Estimated by a model fitted to DFT

Compound  Symmetry  System  Functional  Remark  Result
wurtzite AlN  -  Li on Al's site next to interstitial Ni  ML-HSE06  -  binding energy associated with Li_Al(-1) + Ni_i(+2) → Li_Al–Ni_i(+1) 2.56 eV
beta-Si3N4  -  nearest-neighbour configuration of C on the Si sublattice and the Sr_Si substitutional defect  ML-predicted HSE06  -  binding energy of the +2 complex 1.75 eV
beta-Ga2O3  -  nearest-neighbour pair of Li at a site normally held by Ga and As at a site normally held by Ga  ML-predicted HSE06  -  binding energy with pair and constituents neutral 4.8 eV
InGaZnO4  P2/m  La on Ga's site next to Na on Zn's site, an ordered alloy  ML-HSE06  -  binding energy associated with La_Ga(0) + Na_Zn(0) → La_Ga–Na_Zn(0) 0.36 eV
wurtzite GaN  -  Co_i-Ga_i pair  ML-estimated HSE06  shallow levels aren't counted  transition level above valence band (+4/+2) 1.4 eV
periclase (MgO)  -  single C atom replacing O immediately neighbouring one Ca atom in place of a host Mg atom  ML-predicted HSE06  shallow levels aren't counted  ε(0/-1) above the valence band maximum 3.45 eV
WS2  P63/mmc  +2 state of Ca on interstitial sites, bulk 2H  estimated r2SCAN  -  kinetic barrier to long-range diffusion 1.4 eV
cubic BAs  -  H interstitial beside a N atom occupying an As site  ML-estimated HSE06  -  binding energy of the complex formed via N_As(0) + H_i(0) → N_As–H_i(0) 1.83 eV
4H-SiC  -  nearest-neighbour pair of the P_Si substitutional defect and the Sb-on-Si substitution  surrogate HSE06  -  complex binding energy for total charge 0 0.15 eV
monoclinic HfO2  -  Ta on Hf's site next to interstitial Cu  estimated HSE06  -  complex binding energy, Ta_Hf(+1) + Cu_i(+1) → Ta_Hf–Cu_i(+2) -0.05 eV
h-BN  P63/mmc  Ag_B-C_N pair  ML-predicted HSE06  -  reaction energy gain for Ag_B(+1) + C_N(+1) → Ag_B–C_N(+2) 3.05 eV
Y3Al5O12  -  +3 state of interstitially diffusing Ni, garnet  ML-estimated HSE06  -  migration barrier 0.96 eV
rhombohedral LaAlO3  -  complex of K in place of one Al atom and the Al vacancy  ML-estimated HSE06  shallow levels aren't counted  transition level for +1/0 relative to the VBM 0.87 eV
monoclinic ZrO2  P21/c  Si substituting for Zr in the first coordination shell of As on the Zr sublattice  surrogate HSE06  shallow levels aren't counted  transition level below conduction band (+1/-1) 1.99 eV
GeO2  P3121  interstitial C, q = 0, α-quartz  ML-r2SCAN  -  hopping barrier for long-range diffusion 2.12 eV
diamond cubic Si  Fd-3m  Ti on Si's site next to Zn on Si's site  surrogate HSE06  -  binding energy for Ti_Si(0) + Zn_Si(-2) → Ti_Si–Zn_Si(-2) 0.3 eV
cassiterite (SnO2)  -  Be on Sn's site next to F on O's site  surrogate HSE06  -  binding energy when E_F lies at mid-gap 1.58 eV
θ-Al2O3  -  interstitial Mg atom, q = 0  surrogate HSE06  -  energy barrier for diffusion (excluding formation) 0.58 eV
HfSiO4  I41/amd  Ta on the Si site beside Cl at an O site  surrogate HSE06  -  binding energy (positive if they attract) (Fermi level at the conduction band's bottom) 0.59 eV
diamond-cubic Ge  Fd-3m  interstitial Li next to interstitial vanadium (V, which isn't a vacancy)  surrogate HSE06  -  pair binding energy (E<sub>F</sub> at midgap, positive means attraction) 0.1 eV
cubic diamond (C)  -  extra Ni atom between lattice sites and one Fe atom in an interstitial position side by side  ML-estimated HSE06  -  binding energy in the neutral charge state 1.88 eV
low quartz (SiO2)  -  P on Si's site next to Zn on Si's site  ML-predicted HSE06  shallow levels aren't counted  ε(-1/-3) − E_V 7.52 eV
CoSi2  Fm-3m  F migration by the vacancy mechanism, fluorite-type, on Si's site, paired with a vacancy of Si  surrogate r2SCAN  -  kinetic barrier to long-range diffusion 2.07 eV
anatase TiO2  I41/amd  Si in place of one O atom beside substitutional Nb on the Ti sublattice  surrogate HSE06  -  binding energy (positive if they attract) (Nb_Ti(+1) + Si_O(0) → Nb_Ti–Si_O(+1)) 0.23 eV
orthorhombic Si2N2O  -  nearest-neighbor pair of S substituting for O and As on the O site  ML-estimated HSE06  -  complex binding energy, As_O(+1) + S_O(0) → As_O–S_O(+1) 0.7 eV
bixbyite Y2O3  -  Ge atom occupying an Y site next to Sc substituting for Y  estimated HSE06  -  binding energy at E_F = the conduction band's bottom -0.05 eV
zinc-blende SiGe  F-43m  Bi_Si substitutional defect next to one O atom in place of a host Si atom, an ordered alloy  ML-HSE06  -  binding energy (positive if they attract) (between neutral defects) 1.05 eV
ZrSiO4  I41/amd  Pd_i, q = +2, zircon-type  ML-estimated r2SCAN  -  migration energy 0.82 eV
ceria (CeO2)  -  nearest-neighbour configuration of one Ce atom in an interstitial position and one C atom in place of a host Ce atom  ML-predicted HSE06  -  binding energy of the pair in charge state +4 1.25 eV
2H-MoS2  -  Ga at a site normally held by Mo directly beside one La atom in place of a host Mo atom  surrogate HSE06  shallow levels aren't counted  thermodynamic -2/-3 level above the valence band 1.22 eV
GaAs  F-43m  Cl migration by the vacancy mechanism, zinc-blende, on As's site, paired with a vacancy of As, charge +1  estimated r2SCAN  -  migration barrier 2.57 eV
Cu2O  -  +3 state of Mo interstitial, cuprite  estimated r2SCAN  -  migration energy 0.92 eV